* CaLu2O4 (Cmcm, #63), oxygen interstitial migration, ion charge: -2, path: the easiest: ML-r2SCAN on a learned potential's paths migration energy barrier 0.37 eV
* LaZnPO (P4/nmm, #129), substitutional nickel on the zinc site: ML-r2SCAN with HSE06 band edges (remark: further charges may be stable) (0/-1) thermodynamic transition level above the valence band edge 0.68 eV